Machine-learning estimates, not calculations

Formula	Functional	Remark	Work of separation [J/m²]
Cu (100) on a Sr3P4 (110) substrate	ML-r2SCAN+rVV10	this method failed a lab check: work of separation	1.43
YRh2 (110) on an InNbO4 (010) substrate	ML-r2SCAN+rVV10	this method failed a lab check: work of separation	2.21
P42/mmc PtS(110) on 4H SiC(10-10)	ML-r2SCAN+rVV10	-	2.63
film of In (101) on Bi2O3 (−101)	ML-r2SCAN+rVV10	this method failed a lab check: a work of adhesion's change between two substrates	0.63
BaTiF6 (10-10) on a FeAs2 (010) substrate	ML-r2SCAN+rVV10	-	0.25
film of CuAu (101) on anatase-type TiO2 (101)	ML-r2SCAN+rVV10	this method failed a lab check: a work of adhesion's change between two substrates	0.65
Ta5B6 (010) on a Cu (110) substrate	ML-r2SCAN+rVV10	-	4.38
SiO2 (001) [P4_12_12] on a SrY2O4 (001) substrate	ML-r2SCAN+rVV10	-	2.34
Ta3B2 (111) on a tetragonal GeO2 (101) substrate	ML-r2SCAN+rVV10	this method failed a lab check: work of separation	4.26
Fm-3m Pt(100) on P-3m1 Ta2C(01-11)	ML-r2SCAN+rVV10	-	5.18
RuAl (100) on a Zr3Te (110) substrate	ML-r2SCAN+rVV10	-	5.79
ThP (100) on a PrMg (100) substrate	ML-r2SCAN+rVV10	-	1.48
PtSi (100) on a K3Bi (0001) substrate	ML-r2SCAN+rVV10	this method failed a lab check: work of separation	1.13
Co2FeAl (100) on an Al (110) substrate	ML-r2SCAN+rVV10	-	4.68
Hf2Ge (101) on a TiAl3 (112) substrate	ML-r2SCAN+rVV10	-	2.95
Fm-3m KH(100) on Pm-3m SrZrO3(100)	ML-r2SCAN+rVV10	-	1.56
Pt6Si5 (001) on a Cu3AsS4 (010) substrate	ML-r2SCAN+rVV10	this method failed a lab check: work of separation	1.66
cubic SrZrO3 (100) on an AgIn5Se8 (001) substrate	ML-r2SCAN+rVV10	-	0.67
Sr4As2O (001) on an YN (100) substrate	ML-r2SCAN+rVV10	-	0.64
SeO2 (100) on a SnS2 (0001) substrate	ML-r2SCAN+rVV10	-	0.18
film of TiN (001) on Li2CO3 (001)	ML-r2SCAN+rVV10	this method failed a lab check: a work of adhesion's change between two substrates	0.54
VIr3 (100) on a Ta2C (0001) substrate	ML-r2SCAN+rVV10	-	6.92
LuRh2 (110) on a hexagonal NbN (10-10) substrate	ML-r2SCAN+rVV10	-	3.03
Fe3C (110) on a Pr2O2Te (101) substrate	ML-r2SCAN+rVV10	this method failed a lab check: work of separation	1.43